a-In–W–C (49 at.% In, 21 at.% W and 30 at.% C, mass density 3.020 g cm⁻³) was studied in ML-r2SCAN+rVV10 (remark: a learned potential made the glass), where its Young's modulus E equals 164 GPa.
melt-quenched amorphous SiLaTaOx (Si:La:Ta = 67:28:5) was studied in ML-r2SCAN (remark: a learned potential made the glass), where its formation energy equals -3.15 eV per atom.
Within ML-r2SCAN with HSE06 band edges, substitutional magnesium on the indium site (Mg_In) in Y₃InO₆ (space group R-3) (remark: further charges may be stable) is found to have a (0/-) acceptor level above the valence band of 1.05 eV.
Within an ML model of a dielectric-dependent hybrid with spin–orbit coupling, AgNb0.75Sb0.25O3/YSc0.5In0.5O3 on BiAl0.5Y0.5O3(001) (remark: this method failed a lab check) is found to have a valence band discontinuity ΔEv (positive if higher in the first layer) of 0.82 eV.
Within ML-HSE06, substitutional fluorine on the oxygen site (F_O) in Sr₄Ta₂O₉ (space group P6₃/m) (remark: further charges may be stable) is found to have a (0/-) acceptor level above the valence band of 5.23 eV.
CoAl(110) on Pt2Si(112) (ThH2 structure) was studied in ML-r2SCAN+rVV10 (remark: this method failed a lab check), where its reversible work per unit area to separate the interface into two free surfaces equals 3.54 J m⁻².
SrB₂O₃F₂ (space group P6₃/m) was studied in ML-r2SCAN, where its conduction-band effective mass equals 0.57 m0.
Substitutional nickel on the tin site (Ni_Sn) in BaZnSnS₄ (space group Fdd2) was studied in ML-r2SCAN+rVV10 with HSE06 band edges (remark: further charges may be stable), where its (0/-) acceptor level above the valence band equals 1.21 eV.